A fitted model's guesses for materials that may not exist (not first-principles results).

formula  space group  case  method  work function [eV]
HfAg4Ga2  Cmmm  (150) surface  ML-r²SCAN  4.34
Al-Ir compound Al2Ir  Pnma  (210) facet  ML-r²SCAN  4.49